{"formula": "CuAl₂/SiGe (100) contact", "xc": "ML-DFT-r2SCAN", "interface energy [J/m²]": 1.0}
{"formula": "tetragonal Rb₂HfICl₅", "sg": "I4mm, #107", "xc": "ML-r2SCAN+rVV10", "mean electron effective mass [electron masses]": 1.9}
{"formula": "YB2 on Ge(001)", "xc": "ML-r2SCAN with HSE06 band edges", "remark": "this method failed a lab check", "electron barrier [eV]": 0.4}
{"formula": "(Ca,Zr)O_x-inserted amorphous SiO₂/HfO₂ (inserted cations: 75% Ca, 25% Zr)", "xc": "ML-DFT-r2SCAN", "remark": "a learned potential made the glass; this method failed a lab check; the HfO2 is largely crystalline", "threshold shift [V]": -0.69}